# Output of a DFT surrogate for real and hypothetical materials (not calculations)

NiAg<sub>2</sub>SnSeS [P1, triclinic] was studied in ML-HSE06, where its estimated band gap equals 0.2 eV.
N on Se's site in TlAsSSe [Cc] was studied in ML-r2SCAN+rVV10 with HSE06 band edges (remark: further charges may be stable), where its transition level above valence band (0/-1) equals 0.3 eV.
Cs2SrPu3O12 [P-1] was studied in ML-r2SCAN+U, where its energy of formation equals -2.5 eV/atom.
Within ML-r2SCAN+rVV10 with HSE06 band edges, CdAs<sub>2</sub>O<sub>6</sub> (10-11) grown on InGa<sub>3</sub>N<sub>4</sub> (010) [wurtzite (11-20)] is found to have a valence offset (film less substrate) of -2.1 eV.
Within ML-r²SCAN, a dilute Al solute in Sn [Fd-3m] is found to have a heat of solution from its element of 0.4 eV.
a-Si<sub>0.56</sub>Mg<sub>0.28</sub>Y<sub>0.16</sub>O<sub>1.64</sub> was studied in ML-r²SCAN (remark: a learned potential made the glass), where its formation energy equals -3.1 eV/atom.
a Ca<sub>0.5</sub>Pb<sub>0.5</sub>HfO<sub>3</sub>/LaInO<sub>3</sub> heterostructure, strained to LaGaO<sub>3</sub> (001) was studied in an ML model of a dielectric-dependent hybrid + SOC (remark: this method failed a lab check), where its hole barrier from the first layer into the second equals 0.9 eV.
Within ML-HSE06 + SOC, In0.1875Al0.8125P/Al0.5625Ga0.4375P on GaAs(001) (remark: this method failed a lab check) is found to have an electron barrier from the first layer into the second of 0.0 eV.